Estimated by a model fitted to DFT

| Compound | Case | Method | Pair binding energy at total charge +1 [eV] |
|---|---|---|---|
| In0.5Ga0.5As, with In and Ga in alternate (001) planes (the real alloy is mostly random) | Si atom occupying an In site beside substitutional La on the In sublattice | ML-estimated HSE06 | 0.12 |